Formula & Space group & Case & Method & Remark & Result \\
\hline
Fr2KAlF6 & Fm-3m & - & ML-DFT-r2SCAN & - & hole mass 13.4 m_e \\
Ta$_5$B$_6$/AlN (0001) contact & - & - & ML-r2SCAN with HSE06 band edges & this method failed a lab check & electron barrier 2.76 eV \\
CrPSe$_4$ & Cmcm & (001)-oriented surface, from the bulk band edges & ML-r2SCAN+U & - & ionization energy 5.59 eV \\
Be$_3$Te$_8$SeO$_{16}$F$_{12}$ & Pm & F vacancy (Va$_{F}$) diffusion, ion charge: -1, path: the easiest & ML-r2SCAN on a learned potential's paths & - & migration barrier 0.64 eV \\
Se impurity in Cu at T = 700 K & - & - & ML-DFT-r2SCAN & - & free energy of segregation to grain boundaries -0.80 eV \\
CdZr on amorphous ZrO2 & - & - & ML-DFT-r2SCAN & a learned potential made the glass & unrelaxed work of separation 2.16 J/m² \\
Cu$_3$Hf$_4$Sb & I4/mmm & (001)-oriented surface & ML-DFT-r2SCAN & - & work function 4.37 eV \\
BaHf$_x$Ge$_{1-x}$O$_3$ (x = 0.25)/CaZrO$_3$ heterojunction grown on LaScO$_3$(001) & - & - & an ML model of a dielectric-dependent hybrid+SOC & this method failed a lab check & electron barrier from the first layer into the second 2.34 eV \\